Neural-network predictions.

Calculations on the tetragonal CsRb2In4P5 (001) surface [P-4m2] with ML-r2SCAN+rVV10 yield an ionisation energy of 1.40 eV.
Calculations on the orthorhombic Dy3GaS6 (100) surface [Cmc2_1] with ML-DFT (r2SCAN) (remark: 4f levels left out) yield an ionisation energy of 5.65 eV.
With ML-r2SCAN+rVV10, we obtain for the monoclinic PdTeO3 (001) surface [P2_1/m] an ionisation energy of 4.79 eV.
Calculations on the (100) surface of TiGeO4 [I41md] with ML-DFT (r2SCAN) yield an ionisation energy of 7.99 eV.
With ML-DFT (r2SCAN), we obtain for the monoclinic SrSbO3 (010) surface [P2_1/c] an ionisation energy of 4.98 eV.
Calculations on the (010) surface of Be2GeS2Cl4 [Ibam] with ML-DFT (r2SCAN) yield an ionisation energy of 7.00 eV.
With ML-DFT (r2SCAN), we obtain for the triclinic HoMoO4Br (01-1) surface [P-1] (remark: 4f levels left out) an ionisation energy of 7.52 eV.
Calculations on the orthorhombic CaY2Se4 (010) surface [Cmmm] with ML-r2SCAN+rVV10 yield an ionisation energy of 5.28 eV.
With ML-DFT (r2SCAN), we obtain for the tetragonal ordered Rb0.5K0.5GaF4 (101) surface [I-4] an ionisation energy of 8.39 eV.
Calculations on the orthorhombic HgMnS2 (100) surface [Pna2_1] with ML-DFT (r2SCAN) yield an ionisation energy of 5.84 eV.
Calculations on the orthorhombic BaZnO2 (101) surface [Pnma] with ML-DFT (r2SCAN) yield an ionisation energy of 3.81 eV.
Calculations on the trigonal Cs3HgCd2F9 (10-11) surface [P-3m1] with ML-DFT (r2SCAN) yield an ionisation energy of 6.33 eV.
Calculations on the (10-1) surface of C3H5N9O3 [P21] with ML-DFT (r2SCAN) yield an ionisation energy of 6.86 eV.
With ML-DFT (r2SCAN), we obtain for the monoclinic SrAl2Ge2O8 (102) surface [P2_1/c] an ionisation energy of 6.71 eV.
Calculations on the rhombohedral PbAl2As2O7 (0001) surface [R32] with ML-DFT (r2SCAN) yield an ionisation energy of 5.69 eV.
With ML-DFT (r2SCAN), we obtain for the rhombohedral Ba6CdBr14 (21-34) surface [R-3] an ionisation energy of 6.38 eV.